Estimated by a model fitted to DFT

cubic Fe(110)/orthorhombic WP2(021) interface
functional: ML-r2SCAN+rVV10
W_sep: 3.57 J/m^2

Im-3m Mo(111) on R-3 Pd20Te7(11-20)
functional: ML-r2SCAN+rVV10
W_sep: 3.84 J/m^2

cubic ScS(100)/rhombohedral NdAlO3(01-12) interface
functional: ML-r2SCAN+rVV10
remark: this method failed a lab check: work of separation
W_sep: 1.36 J/m^2

cubic PmPo(100)/hexagonal Hf(0001) interface
functional: ML-r2SCAN+rVV10
W_sep: 2.08 J/m^2

P63/mmc Nb2GaC(0001) on P63/mmc Li3As(0001)
functional: ML-r2SCAN+rVV10
remark: this method failed a lab check: work of separation
W_sep: 1.54 J/m^2

hexagonal NbSi2(10-10)/distorted antiperovskite Ca3AsN(100) interface
functional: ML-r2SCAN+rVV10
remark: this method failed a lab check: work of separation
W_sep: 2.53 J/m^2

ZrSi(111) (FeB structure)/Ag(111) interface
functional: ML-r2SCAN+rVV10
remark: this method has passed no lab check, and failed one on pairs that react
W_sep: 2.21 J/m^2

bct In(110)/tetragonal CoPt(001) interface
functional: ML-r2SCAN+rVV10
W_sep: 2.9 J/m^2

Fm-3m Ag(111) on F-43m CuI(100)
functional: ML-r2SCAN+rVV10
remark: this method failed a lab check: work of separation
W_sep: 0.65 J/m^2

V-terminated V3Si(111) (A15 structure)/Ce(001) interface
functional: ML-r2SCAN+rVV10
remark: this method has passed no lab check, and failed one on pairs that react
W_sep: 3.21 J/m^2

cubic VN(100)/orthorhombic ZnAs(001) interface
functional: ML-r2SCAN+rVV10
remark: this method failed a lab check: work of separation
W_sep: 0.87 J/m^2

monoclinic TaSb2(20-1)/full-Heusler Co2MnGe(100) interface
functional: ML-r2SCAN+rVV10
W_sep: 2.87 J/m^2

orthorhombic CaAg(010)/trigonal Co2AlSi2(0001) interface
functional: ML-r2SCAN+rVV10
W_sep: 1.95 J/m^2

cubic Cu3Au(111)/TiO2(101) (P4_2/mnm) interface
functional: ML-r2SCAN+rVV10
remark: this method failed a lab check: work of separation
W_sep: 1.24 J/m^2

rhombohedral CuInO2(01-12)/cubic PbTe(110) interface
functional: ML-r2SCAN+rVV10
W_sep: 0.62 J/m^2

CsCl-type TiTc(110)/cubic Ir(100) interface
functional: ML-r2SCAN+rVV10
W_sep: 6.21 J/m^2

hexagonal La(0001)/hexagonal ZrNi3(10-11) interface
functional: ML-r2SCAN+rVV10
W_sep: 3.67 J/m^2

trigonal ZrTe2(0001)/cubic ScAl3(111) interface
functional: ML-r2SCAN+rVV10
W_sep: 0.79 J/m^2

GeO2(100) (rutile structure)/Ce(001) interface
functional: ML-r2SCAN+rVV10
remark: this method failed a lab check: a work of adhesion's change between two substrates
W_sep: 4.19 J/m^2

hexagonal WN(0001)/CuAu-type NbIr(100) interface
functional: ML-r2SCAN+rVV10
W_sep: 6.03 J/m^2

cubic PbTiO3(100)/tetragonal PbClF(001) interface
functional: ML-r2SCAN+rVV10
W_sep: 0.84 J/m^2

Pnnm Pd2B(101) on P63mc GaN(11-20)
functional: ML-r2SCAN+rVV10
remark: this method failed a lab check: work of separation
W_sep: 1.79 J/m^2

Pm-3m TmTl(110) on Pmn21 WTe2(001)
functional: ML-r2SCAN+rVV10
W_sep: 1.07 J/m^2

P21/m ZrTe3(10-1) on F-43m GaN(110)
functional: ML-r2SCAN+rVV10
remark: this method failed a lab check: work of separation
W_sep: 0.73 J/m^2